Surrogate-model predictions

Calculations on the Ca–Sc complex (CaHf–ScHf) in HfO<sub>2</sub> (space group Pca2<sub>1</sub>) with surrogate HSE06 yield a binding energy E<sub>b</sub> for Fermi level in the middle of the gap (energy cost of separating the pair) of -0.28 eV.
Calculations on the As–K complex (As<sub>O</sub>–K<sub>i</sub>) in sinoite (Si<sub>2</sub>N<sub>2</sub>O) with surrogate HSE06 (remark: shallow levels aren't counted) yield a (0/2-) charge transition level above the VBM of 5.92 eV.
Calculations on P hopping between interstitial positions in 3C-SiC (space group F-43m) (+3 charge state) with estimated r²SCAN yield a migration barrier of 2.9 eV.
With ML-r²SCAN, we obtain for diffusion of O-site S via O vacancies in zircon-type HfSiO<sub>4</sub> (space group I4<sub>1</sub>/amd) (-2 charge state) a migration barrier of 4.43 eV.
With estimated HSE06, we obtain for the Zr–Cr complex (Zr<sub>Sn</sub>–Cr<sub>i</sub>) in romarchite (SnO) a binding energy E<sub>b</sub> for Fermi level at the valence band maximum (energy cost of separating the pair) of 0.18 eV.
Calculations on the Sc–vacancy complex (ScMo–VS) in 2H-MoS<sub>2</sub> (space group P6<sub>3</sub>/mmc) with ML-HSE06 yield a binding energy E<sub>b</sub> for Sc<sub>Mo</sub><sup>-</sup> + V<sub>S</sub><sup>0</sup> → (Sc<sub>Mo</sub>-V<sub>S</sub>)<sup>-</sup> (energy cost of separating the pair) of 0.41 eV.
Calculations on the S–Y complex (SO–YZr) in ordered Hf<sub>0.5</sub>Zr<sub>0.5</sub>O<sub>2</sub> (space group Pc) (an ordered alloy) with ML-estimated HSE06 (remark: shallow levels aren't counted) yield a (+/-) charge transition level above the VBM of 2.29 eV.
With ML-HSE06, we obtain for Ag on Ge's site next to C on Ge's site in diamond-cubic Ge (space group Fd-3m) (remark: shallow levels aren't counted) a (-/2-) charge transition level above the VBM of 0.55 eV.